Estimates, from a fitted model

ML-estimated thermal expansion coefficient [10⁻⁶/K]:
Cs$_{24}$C$_{136}$ (cesium carbide): 11
La$_{3.97}$Ga$_{0.03}$Ni$_3$O$_{9.78}$ (lanthanum gallium nickel oxide): 13
O$_{0.2}$Sn$_{0.8}$: 17
Li$_4$Ti$_3$O$_8$ (lithium titanium oxide): 16
CaCoP (calcium cobalt phosphide): 13
TlBBrF$_5$: 29
Co$_4$GdNaGe$_3$O$_{12}$: 10
Cs$_2$O$_4$Te: 28
Al$_2$SnSi$_2$O$_8$: 3.0
VHO$_2$: 13
Si$_2$Bi$_2$Se$_7$: 13
BaSr3WC2O11: 16
CoPd2: 15
Cr$_{2.01}$HfO$_{4.43}$F$_{0.8}$H$_{1.2}$: 8
FeCs$_{10}$As$_2$I$_3$O$_{22}$: 27
IrS1.22O0.7: 6.8
intermetallic PrBe$_{13}$: 8
Tb6Pb2S11: 12
TiMo$_2$PbC$_2$ (titanium molybdenum lead carbide): 9
Al$_{1.977}$Fe$_{0.028}$Ge$_{0.0995}$Si$_{0.8955}$O$_5$: 6.7
Nd$_2$SrHS$_2$I$_3$: 21
Ca$_2$YCoO$_5$ (calcium yttrium cobalt oxide): 11
MnAsS: 16
Fe$_{1.94}$Rh$_{0.06}$B (iron rhodium boride): 10